* Sb$_{2}$ZnCoTe$_{6}$ (space group R$\bar{3}$, no. 148): ML-r2SCAN ΔH$_{f}$ -0.1 eV per atom
* Cs$_{5}$LuNi$_{4}$O$_{10}$ (space group I$\bar{4}$, no. 82): ML-r²SCANh estimated bandgap energy 2.0 eV
* β-AlIn$_{x}$Ga$_{1-x}$O$_{3}$ (x = 0.25)/β-Al$_{0.75}$In$_{0.5}$Ga$_{0.75}$O$_{3}$ heterojunction, (010) orientation, at the in-plane lattice constant of β-Al$_{0.5}$Ga$_{1.5}$O$_{3}$: an ML model of a dielectric-dependent hybrid+SOC (remark: this method failed a lab check) valence band discontinuity ΔE$_{v}$ (positive if higher in β-AlIn$_{0.25}$Ga$_{0.75}$O$_{3}$) -0.1 eV
* cubic ruthenium aluminide (100)/normal spinel magnesium indium sulfide (100) contact: ML-r²SCAN+rVV10 with HSE06 band edges (remark: this method failed a lab check) E$_{c}$ − E$_{F}$ at the interface 0.5 eV
* non-crystalline Zr$_{21}$Hf$_{18}$P$_{61}$ (at.%): ML-r2SCAN (remark: a learned potential made the glass) formation energy per atom (E$_{form}$) -1.0 eV per atom
* cubic niobium-tin(100) on hexagonal zinc oxide (11$\bar{2}$0): ML-r²SCAN+rVV10 (remark: this method failed a lab check) work of separation W$_{sep}$ 2.8 J/m2
* C$_{2}$H$_{5}$IN$_{6}$PbS (space group P2$_{1}$/c, no. 14), neutral nitrogen vacancy, at the N-rich extreme: ML-r2SCAN formation enthalpy 1.2 eV
* K$_{2}$In$_{6}$CuSbS$_{12}$ (space group P2$_{1}$/c, no. 14): ML-r²SCAN+rVV10 average electron effective mass 0.4 mₑ
* Si$_{1-x}$Ge$_{x}$ (x = 0.75)/Si$_{1-x}$Ge$_{x}$ (x = 0.125) heterojunction, (001) orientation, at the in-plane lattice constant of Si$_{0.5}$Ge$_{0.5}$: ML-HSE06+SOC (remark: this method failed a lab check) conduction band discontinuity ΔE$_{c}$ (positive if higher in Si$_{0.875}$Ge$_{0.125}$) -0.5 eV
* Ca$_{3}$YGe$_{4}$O$_{12}$ (100) surface (space group Pm, no. 6): ML-r²SCAN+rVV10 γ$_{surf}$ 1.3 J/m2
* CaV2O6 (space group P-1), (10-1) surface: ML-r2SCAN γ$_{surf}$ 0.5 J/m2
* BiAlO$_{3}$/silver antimonate heterojunction, (001) orientation, at the in-plane lattice constant of PbSnO$_{3}$: an ML model of a dielectric-dependent hybrid+SOC (remark: this method failed a lab check) conduction band discontinuity ΔE$_{c}$ (positive if higher in AgSbO$_{3}$) -1.5 eV